Estimates for ideal, clean interfaces

At the ML-estimated r2SCAN+rVV10 level, cubic LaSe(100) on top of tetragonal Nb4N5(001) shows a work of separation of 1.61 J/m².